Output of a DFT surrogate for known or invented materials.

formula & symmetry & system & functional & remark & result \\
\hline
Ni2B2O5 & Cm & - & ML-r2SCAN & - & electronic permittivity by r2SCAN 3.6 \\
La2Rh2Zn & Pbam & (110) surface & an ML model of the study of adsorption in HSE06 (starting from r²SCAN+rVV10's structures) & - & adsorption energy of O by HSE06 -1.7 eV \\
ZnIr2Ge2 & I4/mmm & - & ML-PBEsol+SOC & - & resistivity at 300 K 23 μΩ cm \\
amorphous SiO₂–HfO₂ dielectric stack incorporating a layer of Ba–Ca–O with cation fractions of 50% Ba and 50% Ca & - & - & ML-r2SCAN & a learned potential made the glass; this method failed a lab check; the HfO2 is largely crystalline & threshold shift -1.18 V \\